Estimated by a model fitted to DFT

We ran ML-predicted HSE06 on vacancy-mediated Sr_Al (V_Al partner) with charge -4 in Al2O3 (corundum) and found that its kinetic barrier to long-range diffusion is 2.66 eV. We ran ML-predicted HSE06 on substitutional As on the Si site immediately neighbouring the Cr-on-C substitution in 4H-SiC in P63mc (remark: shallow levels aren't counted) and found that its CBM-referenced depth of ε(+2/+1) is 2.25 eV. We ran estimated HSE06 on C replacing a Hf atom next to Sn at a Hf site in monoclinic HfO2 in P21/c and found that its binding energy with the Fermi level at the conduction band's bottom is -0.37 eV.